The following values are all machine-learning estimates of the named functional's results, rather than calculations or measurements. Some random noise has been added.

The binding energy Eb (positive = bound) for neutral defects that estimated HSE06 hybrid DFT assigns to the V_{O}–Sn_{Zn} pair in ZnO (zinc oxide) is about 1.0 eV.
With exchange and correlation described by estimated r2SCAN meta-GGA, the segregation energy (negative when the best interface site is more stable than a site inside the semiconductor) for substitutional Bi on the Si site at the interface of Si(111) with an overlayer of La (remark: an idealized interface) is -0.3 eV.
[estimated r2SCAN meta-GGA] The segregation energy per atom (most stable interface position minus a position inside the semiconductor) for one Bi atom in place of a host Si atom at the interface that Si(100) forms with Hf$_{5}$Ge$_{3}$ (Mn5Si3 type) (remark: an idealized interface) is -1.7 eV.
The estimated r2SCAN meta-GGA result for the interfacial work of separation (both surfaces relaxed, impurity retained by the one that binds it more strongly) of a film of Bi(0001) on TaN-ended tungsten carbide-type TaN(10$\bar{1}$1) with 8.9e14 B atoms per square centimetre at the interface (remark: not checked against measurements) is 0.9 J/m².
The estimated HSE06 hybrid DFT number for the binding energy Eb for neutral pair from neutral constituents (> 0 is attractive) of the S–O complex (S_Si–O_i) in zinc-blende Si0.5Ge0.5 (an ordered alloy) is 1.09 eV.
The value we adopt for the estimated HSE06 hybrid DFT binding energy E_b (neutral pair from neutral constituents, > 0 is attractive) of B on Si's site next to Nb on Si's site in diamond cubic Si (Fd-3m) is 1.9 eV.
